Compound	Space group	Case	Functional	Result
MgFe2SiF12	Pmmn	temperature: 300	ML-r2SCAN	mean lattice thermal conductivity with one isotope of each element at 300 K by the Boltzmann equation in r2SCAN 3.03 W/(m K)
Ag5PdF8	I-4	for T = 300 K	ML-r²SCAN+U	isotopically pure lattice thermal conductivity 0.62 W/(m K)
Al2GeTe	I-42d	for T = 300 K	ML-r²SCAN+rVV10	isotopically pure lattice thermal conductivity 24.2 W/(m K)
Ca3NiO4	R-3	for T = 300 K	ML-r²SCAN+U	isotopically pure lattice thermal conductivity 7.9 W/(m K)